Machine-learning estimates, not calculations

We ran ML-r2SCAN+rVV10 on P4/mmm CoPt(100) on I-42d CuGaS2(110) (remark: this method failed a lab check: work of separation) and found that its work of separation is 2.32 J/m². We ran ML-r2SCAN+rVV10 on Fm-3m Ag(110) on R-3m RbSmS2(10-14) (remark: this method failed a lab check: work of separation) and found that its work of separation is 0.97 J/m². We ran ML-r2SCAN+rVV10 on Cmcm Zr3AlN(001) on Fm-3m Rb2Se(110) (remark: this method failed a lab check: work of separation) and found that its work of separation is 1.03 J/m². When the tetragonal CaO2(001)/cubic Bi4Ge3O12(100) interface is calculated with ML-r2SCAN+rVV10, the work of separation is 0.33 J/m². We ran ML-r2SCAN+rVV10 on the cubic ErSb(100)/tetragonal MgF2(100) interface (remark: this method failed a lab check: work of separation) and found that its work of separation is 0.51 J/m². We ran ML-r2SCAN+rVV10 on Ni2Si(100) with a Cu3Au(111) overlayer (remark: this method has passed no lab check, and failed one on pairs that react) and found that its work of separation is 3 J/m². We ran ML-r2SCAN+rVV10 on the cubic NbN(100)/cubic AgSbF6(100) interface (remark: this method failed a lab check: work of separation) and found that its work of separation is 2.29 J/m². When P6/mmm YCo5(0001) on P-3m1 Ta2C(0001) is calculated with ML-r2SCAN+rVV10, the work of separation is 5.16 J/m². We ran ML-r2SCAN+rVV10 on the cubic Co(100)/rhombohedral GeTe(11-20) interface (remark: this method failed a lab check: work of separation) and found that its work of separation is 2.21 J/m². We ran ML-r2SCAN+rVV10 on the tetragonal La2O2Te(101)/orthorhombic Cs2Se3(110) interface and found that its work of separation is 0.53 J/m². When the W(110) (Im-3m)/orthorhombic BeAl2O4(101) interface is calculated with ML-r2SCAN+rVV10 (remark: this method failed a lab check: work of separation), the work of separation is 2.14 J/m². When the cubic Ge(110)/monoclinic Cu2SnS3(010) interface is calculated with ML-r2SCAN+rVV10, the work of separation is 1.86 J/m². When the hexagonal NbGe2(0001)/cubic NaBr(100) interface is calculated with ML-r2SCAN+rVV10 (remark: this method failed a lab check: work of separation), the work of separation is 0.67 J/m². When the cubic Pd(110)/orthorhombic Sb2Se3(101) interface is calculated with ML-r2SCAN+rVV10 (remark: this method failed a lab check: work of separation), the work of separation is 2.42 J/m². When the tetragonal Nb3B2(100)/4H SiC(10-10) interface is calculated with ML-r2SCAN+rVV10 (remark: this method failed a lab check: work of separation), the work of separation is 3.59 J/m². When the cubic YPt2(110)/cubic SrN2O6(110) interface is calculated with ML-r2SCAN+rVV10 (remark: this method failed a lab check: work of separation), the work of separation is 1.55 J/m².